Estimates for ideal, clean interfaces

With ML-predicted r2SCAN+rVV10, we obtain for the orthorhombic Cu3Sn(100)/tetragonal copper gallium sulfide (101) interface (remark: this method failed a lab check: work of separation) a W_sep of 0.89 J/m².
Calculations on the fcc platinum(111)/cubic lanthanum antimonide (100) interface with ML-predicted r2SCAN+rVV10 yield a W_sep of 2.62 J/m².
With ML-predicted r2SCAN+rVV10, we obtain for the hexagonal tungsten diselenide (0001)/rhombohedral strontium nitride bromide (0001) interface a W_sep of 0.17 J/m².
Calculations on the cubic niobium-germanium(110)/hexagonal tungsten diselenide (0001) interface with ML-predicted r2SCAN+rVV10 (remark: this method failed a lab check: work of separation) yield a W_sep of 1.05 J/m².
Calculations on the hexagonal zirconium(0001)/tetragonal V3B2(201) interface with ML-predicted r2SCAN+rVV10 yield a W_sep of 4.39 J/m².
Calculations on Pm-3m SrHg(110) on P63/mmc Pt2Si3(0001) with ML-predicted r2SCAN+rVV10 yield a W_sep of 2.02 J/m².
Calculations on the hexagonal Pm(0001)/tetragonal hafnium oxide (101) interface with ML-predicted r2SCAN+rVV10 (remark: this method failed a lab check: work of separation) yield a W_sep of 1.9 J/m².
Calculations on the CsCl-type YbPd(111)/orthorhombic BaCu2Se2(101) interface with ML-predicted r2SCAN+rVV10 (remark: this method failed a lab check: work of separation) yield a W_sep of 1.74 J/m².
Calculations on the cubic dititanium carbide (110)/tetragonal Mo3B2(201) interface with ML-predicted r2SCAN+rVV10 yield a W_sep of 4.32 J/m².
Calculations on Ti(0001) on HfC(110) (rock salt structure) with ML-predicted r2SCAN+rVV10 (remark: this method has passed no lab check, and failed one on pairs that react) yield a W_sep of 5.21 J/m².
Calculations on the C15 YNi2(111)/hexagonal Al5C3N(0001) interface with ML-predicted r2SCAN+rVV10 (remark: this method failed a lab check: work of separation) yield a W_sep of 2.1 J/m².
With ML-predicted r2SCAN+rVV10, we obtain for the tetragonal NbPd3(101)/orthorhombic dicalcium stannide (100) interface (remark: this method failed a lab check: work of separation) a W_sep of 2.12 J/m².
Calculations on the tetragonal tin(101)/hexagonal molybdenum diselenide (0001) interface with ML-predicted r2SCAN+rVV10 (remark: this method failed a lab check: work of separation) yield a W_sep of 0.42 J/m².
With ML-predicted r2SCAN+rVV10, we obtain for Pnma Ni2Si(001) on P4/mbm KAlF4(001) (remark: this method failed a lab check: work of separation) a W_sep of 0.29 J/m².
Calculations on the bcc sodium(100)/orthorhombic SrSi6N8(100) interface with ML-predicted r2SCAN+rVV10 (remark: this method failed a lab check: work of separation) yield a W_sep of 1.46 J/m².
Calculations on the hexagonal hafnium diboride (10-11)/rhombohedral RbLaS2(10-14) interface with ML-predicted r2SCAN+rVV10 (remark: this method failed a lab check: work of separation) yield a W_sep of 1.33 J/m².
With ML-predicted r2SCAN+rVV10, we obtain for the hexagonal niobium diboride (11-20)/hexagonal vanadium diboride (10-11) interface a W_sep of 3.56 J/m².
Calculations on the hexagonal Y5Ge3(10-10)/orthorhombic ruthenium diarsenide (010) interface with ML-predicted r2SCAN+rVV10 (remark: this method failed a lab check: work of separation) yield a W_sep of 2.46 J/m².
With ML-predicted r2SCAN+rVV10, we obtain for the fcc copper(111)/C15 NdMg2(100) interface a W_sep of 2.32 J/m².
With ML-predicted r2SCAN+rVV10, we obtain for the α-MoGe2(101)/orthorhombic Pt2Ge3(100) interface a W_sep of 2.64 J/m².
Calculations on the L12 NbIr3(110)/tetragonal molybdenum dioxide (101) interface with ML-predicted r2SCAN+rVV10 yield a W_sep of 3.29 J/m².
Calculations on the orthorhombic Pt3Ge2(001)/orthorhombic AgCu2PS4(010) interface with ML-predicted r2SCAN+rVV10 (remark: this method failed a lab check: work of separation) yield a W_sep of 0.6 J/m².
With ML-predicted r2SCAN+rVV10, we obtain for the bcc tungsten(110)/orthorhombic LaAsTe(101) interface (remark: this method failed a lab check: work of separation) a W_sep of 1.92 J/m².
Calculations on the tetragonal dititanium nitride (210)/hexagonal SrPd5(10-10) interface with ML-predicted r2SCAN+rVV10 yield a W_sep of 4.77 J/m².